Learned estimates of DFT results for possibly hypothetical materials.

amorphous Ta0.77Nb0.17Ge0.06O2.47 / ML-r²SCAN with HSE06's shift (remark: a learned potential made the glass; this method failed a lab check) / estimated Tauc-plot optical bandgap 4.5 eV